Source of all values: a machine-learned model estimating the named method's output, not calculations or measurements. Some random noise has been added.

Applied to substitutional tellurium on the Si site at the CuAl/Si(111) interface (remark: an idealized interface), ML-estimated DFT-r2SCAN gives the segregation energy per dopant atom as -2.14 eV.
At the ML-estimated DFT-r2SCAN level, the interfacial segregation energy (energy at the preferred interface site, taking the semiconductor interior as zero) for a substitutional germanium atom at the interface of Si(100) with an overlayer of a-Y$_{0.8}$Al$_{0.2}$O$_{1.5}$ (remark: an idealized interface; a learned potential made the glass) is about -0.41 eV.
With exchange and correlation described by ML-estimated DFT-r2SCAN, the interface segregation energy for the fluorine interstitial at the boundary between Si(100) and a film of Ti$_{3}$Sb (remark: an idealized interface) is -1.52 eV.
When phosphorus on a host lattice site located at the Si(100)/a-Al$_{0.6}$Nd$_{0.4}$O$_{1.5}$ boundary (remark: an idealized interface; a learned potential made the glass) is treated with ML-estimated DFT-r2SCAN, the minimum segregation energy (interface minus semiconductor interior, at the most favourable site) is -0.52 eV.
The best-site segregation energy for the Mo_i defect at the interface of a-Ga$_{0.9}$Al$_{0.1}$O$_{1.5}$ on Si(100) (remark: an idealized interface; a learned potential made the glass), according to ML-estimated DFT-r2SCAN, is about 0.0 eV.
System: ErS on Si(111) with tellurium on a host lattice site at the interface (remark: an idealized interface); functional: ML-estimated DFT-r2SCAN; segregation energy per dopant atom: -2.34 eV.
For scandium at an interstitial site sitting between the YGe film and the Si(111) surface (remark: an idealized interface), the ML-estimated DFT-r2SCAN segregation energy per atom (most stable interface position minus a position inside the semiconductor) is -1.9 eV.
The ML-estimated DFT-r2SCAN prediction for the interfacial dopant segregation energy of one tantalum atom in an interstitial position at the interface between Nb$_{5}$Si$_{3}$ and Ge(111) (remark: an idealized interface) is about -3.6 eV.
For an interface between a-Tb$_{2}$O$_{3}$ and Si(100) containing interstitial fluorine (remark: an idealized interface; a learned potential made the glass), the ML-estimated DFT-r2SCAN bulk-to-interface segregation energy is about -3.5 eV.
Applied to an interface between PtGe and Si(100) containing the platinum interstitial (remark: an idealized interface), ML-estimated DFT-r2SCAN gives the segregation energy (energy change on moving the dopant from inside the semiconductor to its most stable interface site) as -1.3 eV.
System: a single magnesium atom replacing Si placed at the In-on-Si(110) interface (remark: an idealized interface); functional: ML-estimated DFT-r2SCAN; interfacial segregation energy: -2.2 eV.
